Surrogate-model predictions

anatase (TiO2), chlorine–tin complex (Cl(i)–Sn(Ti)) / ML-estimated DFT-HSE06 / Eb ((Sn(Ti)–Cl(i))^{×} from Sn(Ti)^{×} + Cl(i)^{×}, > 0 is attractive) 0.01 eV
3C-SiC (F-43m), Ru on Si's site next to interstitial H / estimated DFT-HSE06 / Eb ((Ru(Si)–H(i))^{•} from Ru(Si)^{×} + H(i)^{•}, > 0 is attractive) 1.18 eV
wurtzite GaN (P63mc), Sb on Ga's site next to interstitial H / ML-predicted DFT-HSE06 / Eb ((Sb(Ga)–H(i))^{•••} from Sb(Ga)^{••} + H(i)^{•}, > 0 is attractive) -0.93 eV
diamond cubic Si, iron–fluorine complex (Fe(i)–F(i)) / ML-predicted DFT-HSE06 / Eb ((F(i)–Fe(i))^{•} from F(i)^{•} + Fe(i)^{×}, > 0 is attractive) 0.45 eV
monoclinic HfO2, sodium–calcium complex (Na(i)–Ca(Hf)) / ML-estimated DFT-HSE06 / Eb ((Ca(Hf)–Na(i))^{•} from Ca(Hf)^{×} + Na(i)^{•}, > 0 is attractive) 0.25 eV
h-BN (P63/mmc), O on N's site next to W on B's site / ML-DFT-HSE06 / Eb (neutral defects, > 0 is attractive) 3.16 eV
CuAu-I ordered In0.5Ga0.5As (P-4m2, no. 115), vacancy–sodium complex (VIn–NaGa), long-range-ordered alloy / ML-estimated DFT-HSE06 / Eb ((Na(Ga)–Vac(In))′′ from Na(Ga)′ + Vac(In)′, > 0 is attractive) 0.74 eV
diamond-cubic Ge (Fd-3m), interstitial Fe next to interstitial O / ML-estimated DFT-HSE06 / Eb (Fermi level at the valence band maximum, > 0 is attractive) 0.41 eV
α-quartz SiO2 (P3221), interstitial F next to interstitial K / ML-predicted DFT-HSE06 / Eb (Fermi level at the valence band maximum, > 0 is attractive) -0.48 eV
α-Al2O3, lithium–chlorine complex (LiAl–ClO) / ML-predicted DFT-HSE06 / Eb (neutral defects, > 0 is attractive) 8.57 eV
bixbyite In2O3 (Ia-3, no. 206), gallium–chlorine complex (GaIn–ClO) / surrogate DFT-HSE06 / Eb ((Cl(O)–Ga(In))^{•} from Cl(O)^{•} + Ga(In)^{×}, > 0 is attractive) 0.41 eV
cubic Y2O3 (Ia-3), Be on Y's site next to interstitial N / ML-estimated DFT-HSE06 / Eb ((Be(Y)–N(i))′′ from Be(Y)′ + N(i)′, > 0 is attractive) 0.54 eV
HfZrO4 (Pc), Re on Zr's site next to Sr on Hf's site, an ordered alloy / estimated DFT-HSE06 / Eb (Fermi level at the host's own trapped hole's level, > 0 is attractive) -0.83 eV
cubic MgO (Fm-3m, no. 225), magnesium divacancy (VMg–VMg) / estimated DFT-HSE06 / Eb ((Vac(Mg)–Vac(Mg))′ from Vac(Mg)′ + Vac(Mg)^{×}, > 0 is attractive) 1.45 eV
wurtzite AlN, manganese–tellurium complex (Mn(i)–Te(N)) / ML-DFT-HSE06 / Eb (Fermi level at the valence band maximum, > 0 is attractive) -2.04 eV
monoclinic ZrO2 (P2_1/c, no. 14), potassium–lithium complex (K(i)–Li(Zr)) / estimated DFT-HSE06 / Eb (neutral defects, > 0 is attractive) 5.4 eV